ML-HSE predicts that Ga on As's site in AlAs [F-43m] (remark: further charges may be stable) has an acceptor ionization energy (1−/0) of 0.9 eV.
ML-HSE predicts that N on S's site in BiCoS [P213] (remark: further charges may be stable) has an acceptor ionization energy (1−/0) of 0.5 eV.